Estimates, from a fitted model

ML-estimated high-frequency dielectric constant
RbGaTe2 is 5.8
CaS6Sr5 is 4.38
Na2ZnSnSe4 is 5.6
monoclinic Ca7SrO12 (Cm, #8) is 3.28
SrLaGaSe3.76O0.24 is 6.0
Y4Si3O12 is 3.15
SbS is 13.5
CsSbO3 is 3.02
Al2ScF9 is 1.87
Al0.64Sn0.0052In0.1248Ga0.23N is 4.57
Gd4N2O8Se2Sr is 4.45
K2HBr3 is 2.60
Mg2SnGeN4 is 4.69
Cd2GaPN4 is 5.2
Al0.12Ga0.38Rh0.03In0.47P is 9.2
CoN3 is 8.0
tetragonal Rb1.54Cu0.28Ti7.72O16 (I4/m, #87) is 4.81
NaCuVF8 is 2.30
Y2Se3 is 6.4
Al2B2BaS7 is 4.49
AlFeF6 is 2.24
Ba2YTi2F15 is 2.40
KZnGe2F7 is 2.43
Cs2LiAlGeSe5 is 4.27
LiP2O5 is 2.47
Ba0.4Ca1.6ZrO4 is 3.91
MoS1.93Te0.07 is 12.8
Y2ReCl10 is 3.35
tetragonal Ca0.92K0.08O2 (I4/mmm, #139) is 2.98
Cr2Cs2MnO6 is 3.97
Pb1.83Mg0.56Ta1.44O6.39 is 5.4
trigonal CoCl3 (P321, #150) is 4.44